These calculated values have been blurred a little, so none is exact

Bi on Si's site next to interstitial F in diamond cubic Si (Fd-3m) was studied in approximate DFT-HSE06, where its Ec − ε(+2/0) equals 0.84 eV.

An interstitial hydrogen atom neighboring nitrogen replacing sulfur in 2H-tungsten(IV) sulfide (P6_3/mmc, hexagonal) was studied in approximate DFT-HSE06, where its binding energy of the complex (positive if bound) for (N_{S}–H_{i})⁰ formed from N_{S}⁻¹ + H_{i}⁺¹ equals 2.56 eV.

Within approximate DFT-HSE06, nitrogen replacing oxygen neighboring calcium replacing hafnium in monoclinic hafnium(IV) oxide (P2_1/c, monoclinic) (remark: the host may rearrange around Ca_Hf–N_O(+4); Ca_Hf–N_O(+4) may not be converged) is found to have an Ec − ε(+4/+3) of 5.44 eV.

Within approximate DFT-HSE06, Be on Al's site next to Zr on Al's site in wurtzite AlN (P63mc) is found to have a binding energy of the complex (positive if bound) for (Be_{Al}–Zr_{Al})⁺¹ formed from Be_{Al}⁰ + Zr_{Al}⁺¹ of 0.3 eV.

C on Al's site next to Cl on O's site in alpha-Al2O3 (R-3c) was studied in approximate DFT-HSE06 (remark: C_Al–Cl_O(-2) can rearrange into a lower defect; C_Al–Cl_O(-2) has rearranged away from the named sites; C_Al–Cl_O can rearrange into a lower defect; the host may rearrange around C_Al(-3)), where its binding energy of the complex (positive if bound) for (C_{Al}–Cl_{O})⁻² formed from C_{Al}⁻³ + Cl_{O}⁺¹ equals 3.54 eV.

Antisite gallium on the arsenic sublattice neighboring beryllium replacing gallium in zinc-blende gallium monoarsenide (F-43m, cubic) was studied in approximate DFT-HSE06, where its ε(0/−1) − Ev equals 0.62 eV.

Carbon replacing nitrogen neighboring carbon replacing nitrogen in h-boron nitride was studied in approximate DFT-HSE06, where its binding energy of the complex (positive if bound) for (C_{N}–C_{N})⁺¹ formed from C_{N}⁰ + C_{N}⁺¹ equals 0.11 eV.

Within approximate DFT-HSE06, Mg on Ga's site next to Mn on Ga's site in wurtzite GaN (P63mc) is found to have a binding energy of the complex (positive if bound) for neutral pair from neutral constituents of 1.27 eV.

A gallium monovacancy neighboring tin replacing gallium in indium gallium zinc oxide (InGaZnO4) (P2/m, monoclinic) (ordered mixed crystal) was studied in approximate DFT-HSE06 (remark: the host may rearrange around Sn_Ga–v_Ga(+1); the host may rearrange around v_Ga(0); v_Ga can rearrange into a lower defect), where its binding energy of the complex (positive if bound) for (Sn_{Ga}–V_{Ga})⁺¹ formed from Sn_{Ga}⁺¹ + V_{Ga}⁰ equals 0.36 eV.

N on O's site next to Si on Zr's site in monoclinic ZrO2 (P21/c) was studied in approximate DFT-HSE06 (remark: N_O–Si_Zr(+4) has rearranged away from the named sites), where its binding energy of the complex (positive if bound) for (N_{O}–Si_{Zr})⁺⁴ formed from N_{O}⁺⁴ + Si_{Zr}⁰ equals 2.52 eV.

Within approximate DFT-HSE06, oxygen replacing phosphorus neighboring carbon replacing phosphorus in zinc-blende indium monophosphide (F-43m, cubic) is found to have a binding energy of the complex (positive if bound) for neutral pair from neutral constituents of 1.03 eV.

Within approximate DFT-HSE06, lithium replacing zinc neighboring lithium replacing zinc in wurtzite zinc monoxide (P6_3mc, hexagonal) (remark: a level of Li_Zn(0) may be missing; Li_Zn probably holds its hole too weakly here) is found to have a binding energy of the complex (positive if bound) for EF at the VBM of 0.23 eV.

Within approximate DFT-HSE06, Si on Hf's site next to Si on Hf's site in HfZrO4 (Pc) (an ordered alloy) (remark: the host may rearrange around Si_Hf–Si_Hf(+2)) is found to have a binding energy of the complex (positive if bound) for (Si_{Hf}–Si_{Hf})⁺² formed from Si_{Hf}⁺¹ + Si_{Hf}⁺¹ of 0.68 eV.

Within approximate DFT-HSE06, a native oxygen interstitial neighboring hafnium replacing lanthanum in A-type lanthanum sesquioxide is found to have a binding energy of the complex (positive if bound) for (Hf_{La}–O_{i})⁻¹ formed from Hf_{La}⁺¹ + O_{i}⁻² of 0.5 eV.

Within approximate DFT-HSE06, a native carbon interstitial neighboring germanium replacing silicon in 4H-carborundum (P6_3mc, hexagonal) is found to have an ε(0/−1) − Ev of 2.4 eV.